- SrNi2P2 (P4/nmm): ML-DFT-HSE06 estimated band gap 0.00 eV
- HfSr2WN4 (Pmn21): ML-DFT-HSE06 estimated band gap 0.89 eV
- Pb₂MoO₅ (dilead molybdate) (Immm): ML-HSE06+D3 estimated band gap 3.24 eV
- Cu4 Ni1 Te4 Y2 (Cmcm): ML-DFT-HSE06 estimated band gap 0.29 eV
- Sc₂SiO₅ (scandium oxyorthosilicate) (C2/c): ML-DFT-HSE06 estimated band gap 6.41 eV
- Ge28 Lu1 Na1 S24 Te6 (Pm): ML-DFT-HSE06 estimated band gap 1.18 eV
- BaGeSe2 (R-3m): ML-DFT-HSE06 estimated band gap 1.83 eV
- Ag32 F39 I1 Na8 (P4): ML-DFT-HSE06 estimated band gap 1.24 eV